| Compound | Space group | System | Theory | Remark | Result |
|---|---|---|---|---|---|
| monolayer PtS2 on Re(0001) | - | - | ML-r²SCAN+rVV10 with HSE06 band edges | this method failed a lab check | electron barrier 1.20 eV |
| Ba3TeS2 | P-3m1 | - | ML-r²SCAN and r²SCAN+rVV10 | - | static permittivity 12.5 |
| amorphous SiO<sub>2</sub>/HfO<sub>2</sub> gate stack with ScO_x dipole layer | - | - | ML-r2SCAN meta-GGA | a learned potential made the glass; this method failed a lab check; the HfO2 is largely crystalline | threshold shift -0.118 V |
| monoclinic TiO(001) deposited on orthorhombic Ca<sub>2</sub>Ge(011) | - | - | ML-r²SCAN+rVV10 with HSE06 band edges | this method failed a lab check | electron barrier 0.54 eV |
| amorphous Si71Al18C11 oxide | - | - | ML-r²SCAN+rVV10 | a learned potential made the glass | density 2.29 g/cm³ |
| Ca<sub>5</sub>Ge<sub>4</sub> | C2/m, No. 12 | interchange of one Ca atom and one Ge atom, charge: 0 | ML-r2SCAN meta-GGA | - | energy to exchange two nearby atoms 3.21 eV |
| Co<sub>3</sub>Au on an amorphous Al<sub>2</sub>O<sub>3</sub> substrate, with 2 O/nm² at the interface | - | - | ML-r2SCAN meta-GGA | a learned potential made the glass | unrelaxed work of separation 1.52 J/m² |
| Mo<sub>5</sub>Al<sub>4</sub> | I4/mmm, No. 139 | - | ML-r2SCAN meta-GGA | without LO-TO splitting | top optical phonon 391 cm⁻¹ |
| Sr<sub>6</sub>Ca<sub>4</sub>La<sub>3</sub>Sc<sub>2</sub>Sb<sub>5</sub>O<sub>30</sub> | P-1, No. 2 | - | ML-r2SCAN meta-GGA | - | energy of formation -2.93 eV per atom |
| Nd2Ti2O7 | Fd-3m | - | ML-HSE06, on the structure from r²SCAN+U | - | electronic permittivity 5.05 |
| Ga<sub>2</sub>Ag<sub>2</sub>Te<sub>2</sub>SeS | C222<sub>1</sub>, No. 20 | - | ML-HSE06 hybrid DFT | - | electronic permittivity 7.57 |
| HoNbB<sub>4</sub> | Pbam, No. 55 | - | ML-r2SCAN meta-GGA | 4f levels left out | predicted band gap 0.00 eV |